None of the values below was calculated or measured; each is a machine-learned estimate of what the named method would yield. Some random noise has been added.

Next is the Se2SV complex in silicon (remark: all defects neutral), where ML-HSE06 puts the total vacancy-dopant binding energy at about 8.0 eV.
Modelling Zn at an interstitial site adjacent to La occupying one Si site in silicon with ML-HSE06, one finds that the neutral binding energy (referenced to the two isolated neutral defects, positive if pairing is favoured) is 2.60 eV.
Note on the Pt_Si substitutional defect adjacent to an extra Na atom between lattice sites in silicon: binding energy (separated minus paired, all defects neutral) with ML-HSE06 is 1.6 eV.
We consider the Cr interstitial bound to the dopant-decorated vacancy Zn2V in Si, for which the ML-HSE06 interstitial trapping energy (energy before capture minus energy after, neutral charge states throughout) is 2.6 eV.
Going by ML-HSE06, the neutral-state binding energy for a defect pair in Si (Fd-3m) with Te substituting for Si next to Ca on the Si sublattice should be 2.4 eV.
Question: For an interstitial Li atom in the first coordination shell of substitutional S on the Si site in SiGe, ordered as zinc blende (the real alloy is random) (remark: all defects neutral), what is the defect-defect binding energy in ML-HSE06? Answer: 0.6 eV.
